Surrogate-model predictions for known or invented materials (not simulated directly).

ML-r2SCAN meta-GGA predicts that Rh₄Y₇P (space group Cm) has an energy of formation of -0.9 eV per atom.